ML-r2SCAN+rVV10 with HSE06 band edges predicts that monolayer TiS3/WSi2(110) (remark: this method failed a lab check) has a barrier height Φ_Bn of 0.14 eV.
ML-r2SCAN+rVV10 with HSE06 band edges gives monolayer PdSe2/Ta2Se (remark: this method failed a lab check) a barrier height Φ_Bn of 0.60 eV.